Values estimated by a neural network for real and hypothetical materials (not simulated directly).

ML-r2SCAN+rVV10 with HSE06 band edges predicts that NaHoS2(0001) (R-3m) on BN(0001) (P63/mmc) (remark: 4f levels left out) has a valence band offset (NaHoS2 relative to BN) of 3.13 eV.
ML-r2SCAN+rVV10 with HSE06 band edges gives Fm-3m Rb2O(111) on Pnma SrH2(100) a valence band offset (Rb2O relative to SrH2) of 2.77 eV.
ML-r2SCAN+rVV10 with HSE06 band edges gives MgTe2(100) (Pa-3) on BiVO4(010) (C2/c) a valence band offset (MgTe2 relative to BiVO4) of 2.52 eV.
ML-r2SCAN+rVV10 with HSE06 band edges gives Pr2O2S(0001) (P-3m1) on SrTiN2(001) (P4/nmm), coincidence cell 2 (remark: 4f levels left out) a valence band offset (Pr2O2S relative to SrTiN2) of -1.45 eV.
ML-r2SCAN+rVV10 with HSE06 band edges gives CaSnO3(0001) (R-3) on BN(0001) (P63/mmc) a valence band offset (CaSnO3 relative to BN) of 1.03 eV.
ML-r2SCAN+rVV10 with HSE06 band edges predicts that Ag3AsS3(11-20) (R3c) on ZnF2(100) (P42/mnm) has a valence band offset (Ag3AsS3 relative to ZnF2) of 4.14 eV.
ML-r2SCAN+rVV10 with HSE06 band edges predicts that P4/nmm LaOF(100) on P-4m2 AlGaAs2(001) [zincblende (100)] has a valence band offset (LaOF relative to AlGaAs2) of -3.11 eV.
ML-r2SCAN+rVV10 with HSE06 band edges predicts that MgI2(0001) (P-3m1) on MgGeAs2(001) (I-42d) has a valence band offset (MgI2 relative to MgGeAs2) of -1.83 eV.
ML-r2SCAN+rVV10 with HSE06 band edges predicts that Pm-3m RbMnF3(100) on Fm-3m MgSe(100) has a valence band offset (RbMnF3 relative to MgSe) of -2.17 eV.
ML-r2SCAN+rVV10 with HSE06 band edges predicts that SnS(100) (Pnma) on Si2N2O(110) (Cmc21) has a valence band offset (SnS relative to Si2N2O) of 1.97 eV.
ML-r2SCAN+rVV10 with HSE06 band edges predicts that AlN(10-10) (P63mc) on BaMoO4(001) (I41/a) has a valence band offset (AlN relative to BaMoO4) of 2.28 eV.
ML-r2SCAN+rVV10 with HSE06 band edges predicts that Sc2Si2O7(110) (C2/m) on BN(100) (F-43m) has a valence band offset (Sc2Si2O7 relative to BN) of -2.89 eV.
ML-r2SCAN+rVV10 with HSE06 band edges gives Pr2O2Se(01-11) (P-3m1) on Si(111) (Fd-3m) (remark: 4f levels left out) a valence band offset (Pr2O2Se relative to Si) of -1.53 eV.
ML-r2SCAN+rVV10 with HSE06 band edges gives Sr2PdO3(001) (Immm) on GaAs(111)A (F-43m), coincidence cell 2 a valence band offset (Sr2PdO3 relative to GaAs) of -1.57 eV.
ML-r2SCAN+rVV10 with HSE06 band edges gives HfSe3(101) (P21/m) on BaO(100) (Fm-3m) a valence band offset (HfSe3 relative to BaO) of 0.55 eV.
ML-r2SCAN+rVV10 with HSE06 band edges predicts that F-43m BeTe(110) on Fm-3m KBr(100) has a valence band offset (BeTe relative to KBr) of 1.95 eV.
ML-r2SCAN+rVV10 with HSE06 band edges predicts that RbSmS2(10-14) (R-3m) on NaHoS2(0001) (R-3m), coincidence cell 3 (remark: 4f levels left out) has a valence band offset (RbSmS2 relative to NaHoS2) of -0.12 eV.
ML-r2SCAN+rVV10 with HSE06 band edges gives Si(111) (Fd-3m) on ZnS(0001)A (P63mc) [4H polytype] a valence band offset (Si relative to ZnS) of 1.40 eV.
ML-r2SCAN+rVV10 with HSE06 band edges predicts that Te(10-10) (P3121) on AuI(001) (P42/ncm) has a valence band offset (Te relative to AuI) of 0.65 eV.
ML-r2SCAN+rVV10 with HSE06 band edges predicts that Cs2PbCl6(100) (Fm-3m) on TiO2(101) (I41/amd) has a valence band offset (Cs2PbCl6 relative to TiO2) of 0.87 eV.
ML-r2SCAN+rVV10 with HSE06 band edges gives CdSe(110) (F-43m) on SiSe2(010) (Ibam) a valence band offset (CdSe relative to SiSe2) of 0.35 eV.
ML-r2SCAN+rVV10 with HSE06 band edges predicts that Cu2CdSnTe4(101) (I-42m) on Cu2HgSiS4(110) (Pmn21) has a valence band offset (Cu2CdSnTe4 relative to Cu2HgSiS4) of 0.63 eV.
ML-r2SCAN+rVV10 with HSE06 band edges predicts that Pm-3m KMgF3(100) on R-3m RbYS2(10-14) has a valence band offset (KMgF3 relative to RbYS2) of -4.54 eV.
ML-r2SCAN+rVV10 with HSE06 band edges predicts that ScPdSb(110) (F-43m) on InP(110) (F-43m) has a valence band offset (ScPdSb relative to InP) of 1.39 eV.